# Machine-learning estimates for materials that may not exist

Within ML-r²SCAN+rVV10, amorphous Hf57Al22Sc21 oxide (remark: a learned potential made the glass) is found to have an energy of formation from the elements of -3.65 eV atom⁻¹.